Machine-learning estimates, not calculations

formula & symmetry & case & functional & remark & result \\
\hline
diamond cubic silicon & - & gold-cobalt pair (Au_Si–Coᵢ) & estimated hybrid DFT (HSE06) & shallow levels aren't counted & trap level E_t − E_v (0/-1) 0.76 eV \\
alpha-quartz germanium dioxide & - & manganese-tellurium pair (MnGe–TeO) & surrogate hybrid DFT (HSE06) & shallow levels aren't counted & trap level E_t − E_v (+1/0) 2.59 eV \\
monoclinic zirconia & #14 & hafnium-molybdenum pair (HfZr–MoZr) & ML-predicted hybrid DFT (HSE06) & shallow levels aren't counted & trap level E_t − E_v (+2/+1) 2.72 eV \\
low quartz (silica) & - & arsenic-gallium pair (AsO–GaSi) & ML-estimated hybrid DFT (HSE06) & shallow levels aren't counted & trap level E_t − E_v (+1/0) 2.76 eV \\
h-boron nitride & #194 & tantalum-potassium pair (Ta_B–Kᵢ) & estimated hybrid DFT (HSE06) & shallow levels aren't counted & trap level E_t − E_v (+1/0) 3.74 eV \\
4H-silicon carbide & #186 & zinc-fluorine pair (Zn_C–Fᵢ) & estimated hybrid DFT (HSE06) & shallow levels aren't counted & trap level E_t − E_v (+2/+1) 0.17 eV \\
C & Fd-3m & B on C's site next to Cu on C's site & ML-hybrid DFT (HSE06) & shallow levels aren't counted & trap level E_t − E_v (0/-1) 1.89 eV \\
monoclinic gallium oxide & - & tin-beryllium pair (Sn_Ga–Beᵢ) & ML-predicted hybrid DFT (HSE06) & shallow levels aren't counted & trap level E_t − E_v (+3/+1) 3.55 eV \\
beta-Si3N4 & P63/m & Re on Si's site next to Zr on Si's site & surrogate hybrid DFT (HSE06) & shallow levels aren't counted & trap level E_t − E_v (-1/-2) 4.71 eV \\
m-hafnium oxide & - & lithium-sulfur pair (LiHf–SO) & ML-predicted hybrid DFT (HSE06) & shallow levels aren't counted & trap level E_t − E_v (+3/+1) 1.88 eV \\
zinc-blende GeSi & #216 & rhenium-vacancy pair (ReSi–VGe), chemically ordered alloy & estimated hybrid DFT (HSE06) & shallow levels aren't counted & trap level E_t − E_v (-1/-2) 0.9 eV \\
wurtzite GaN & P63mc & As on N's site next to interstitial F & ML-predicted hybrid DFT (HSE06) & shallow levels aren't counted & trap level E_t − E_v (+1/-1) 1.25 eV \\
antiferrodistortive strontium titanate & - & rhenium-tantalum pair (ReTi–TaTi) & ML-hybrid DFT (HSE06) & shallow levels aren't counted & trap level E_t − E_v (+1/0) 3.33 eV \\
wurtzite aluminum nitride & - & manganese-strontium pair (MnAl–SrAl) & ML-hybrid DFT (HSE06) & shallow levels aren't counted & trap level E_t − E_v (+2/+1) 0.26 eV \\
2H-MoS2 & P63/mmc & In on Mo's site next to P on Mo's site & surrogate hybrid DFT (HSE06) & shallow levels aren't counted & trap level E_t − E_v (-2/-3) 1.09 eV \\
wurtzite beryllium oxide & #186 & lithium-nitrogen pair (LiBe–NO) & estimated hybrid DFT (HSE06) & shallow levels aren't counted & trap level E_t − E_v (+2/+1) 1.32 eV \\
zinc oxide ZnO & - & pair made of zinc-site potassium and oxygen-site chlorine & surrogate hybrid DFT (HSE06) & shallow levels aren't counted & trap level E_t − E_v (+1/0) 0 eV \\
θ-alumina & - & chlorine-germanium pair (ClO–GeAl) & ML-hybrid DFT (HSE06) & shallow levels aren't counted & trap level E_t − E_v (+2/0) 4.27 eV \\
diamond-cubic Ge & Fd-3m & F on Ge's site next to interstitial Li & ML-hybrid DFT (HSE06) & shallow levels aren't counted & trap level E_t − E_v (0/-1) 0.71 eV \\
rhombohedral lanthanum aluminate & #167 & sodium-titanium pair (NaLa–TiLa) & ML-predicted hybrid DFT (HSE06) & shallow levels aren't counted & trap level E_t − E_v (+2/+1) 0.03 eV \\
fluorite calcium fluoride & - & carbon-nickel pair (CCa–NiCa) & ML-estimated hybrid DFT (HSE06) & shallow levels aren't counted & trap level E_t − E_v (-4/-6) 8.43 eV \\
sinoite (disilicon dinitride oxide) & - & tin-chlorine pair (Sn_Si–Clᵢ) & ML-hybrid DFT (HSE06) & shallow levels aren't counted & trap level E_t − E_v (-1/-3) 5.55 eV \\
sphalerite zinc telluride & - & nitrogen-rhenium pair (NTe–ReZn) & ML-predicted hybrid DFT (HSE06) & shallow levels aren't counted & trap level E_t − E_v (0/-1) 1.56 eV \\
tetragonal hafnium silicate & #141 & lanthanum-phosphorus pair (LaSi–PO) & surrogate hybrid DFT (HSE06) & shallow levels aren't counted & trap level E_t − E_v (-1/-2) 3.98 eV \\
HfZrO4 & Pc & In on Zr's site next to interstitial Co, an ordered alloy & ML-estimated hybrid DFT (HSE06) & shallow levels aren't counted & trap level E_t − E_v (0/-1) 4.35 eV \\
cubic Sc2O3 & Ia-3 & Zn on Sc's site next to Zr on Sc's site & ML-hybrid DFT (HSE06) & shallow levels aren't counted & trap level E_t − E_v (+1/0) 0.8 eV \\
zinc-blende gallium phosphide & - & carbon-nitrogen pair (Cᵢ–Nᵢ) & ML-hybrid DFT (HSE06) & shallow levels aren't counted & trap level E_t − E_v (0/-1) 1.25 eV \\
cuprite (cuprous oxide) & - & sodium-hydrogen pair (Na_Cu–Hᵢ) & ML-hybrid DFT (HSE06) & shallow levels aren't counted & trap level E_t − E_v (0/-1) 1.5 eV \\
zinc-blende GaAs & F-43m & B on Ga's site next to Re on Ga's site & ML-hybrid DFT (HSE06) & shallow levels aren't counted & trap level E_t − E_v (+1/0) 0.65 eV \\
bixbyite In2O3 & Ia-3 & C on In's site next to Ca on In's site & estimated hybrid DFT (HSE06) & shallow levels aren't counted & trap level E_t − E_v (+2/+1) 0.27 eV \\
InGaZnO4 & P2/m & Be on In's site next to Y on Zn's site, an ordered alloy & ML-predicted hybrid DFT (HSE06) & shallow levels aren't counted & trap level E_t − E_v (+2/+1) 0.1 eV \\
rutile TiO2 & P42/mnm & Ta on Ti's site next to interstitial Ni & surrogate hybrid DFT (HSE06) & shallow levels aren't counted & trap level E_t − E_v (+2/+1) 2.69 eV \\